Approximate values from a learned model for materials that may not exist (not calculations)

Calculations on a GaSb/InAlAs (75% In) heterostructure, pseudomorphic on InP(001) with ML-HSE06+SOC (remark: this method failed a lab check) yield a conduction band offset of the second layer with respect to the first layer of -0.70 eV.

Calculations on CaEuTe2 [R-3m] with ML-HSE06+D3 yield an estimated electronic band gap of 1.35 eV.

Calculations on ordered Zr₂Ga₀.₅Al₀.₅C(202̄3) [#187] with ML-r²SCAN yield a work function of 3.46 eV.

With ML-r²SCAN, we obtain for PtPd₃K₂S₆ [#164] an effective mass (holes) of 2.40 m₀.

Calculations on a VPt/In₂AsP (110) Schottky contact with ML-r²SCAN with HSE06 band edges (remark: this method failed a lab check) yield a Schottky barrier Φ_n of -0.03 eV.

With ML-r²SCAN, we obtain for the Al_Sc + Sc_Al antisite pair in AlSc [#63] (charge: 0) an antisite pair formation energy (nearby sites) of 2.37 eV.

Calculations on Hf3TaC4 [R-3m] with ML-r²SCAN yield a resistivity ρ at 300 K of 19.6 μΩ·cm.

Calculations on ThAl₂SrO₆ [#125] with ML-r²SCAN yield a bulk modulus K of 200 GPa.

Calculations on amorphous Te55In28P13Zn4 oxide with ML-r²SCAN+rVV10 (remark: a learned potential made the glass) yield an elastic modulus of 52.7 GPa.

Calculations on WCa₂RaBaO₇ [#2] with ML-r²SCAN (remark: without LO-TO splitting) yield a highest optical phonon frequency at Γ of 792 cm-1.

With ML-r²SCAN+rVV10 with HSE06 band edges, we obtain for a nitrogen antisite on the phosphorus site (N_P) in Ca₆N₂AsP [#14] (remark: further charges may be stable) a (+/0) donor level above the valence band of 0.33 eV.

Calculations on amorphous SiO2/HfO2 with an oxide layer of 50% Cs and 50% Ti with ML-r²SCAN (remark: a learned potential made the glass; this method failed a lab check; the HfO2 is largely crystalline) yield a ΔV_th of -1.132 V.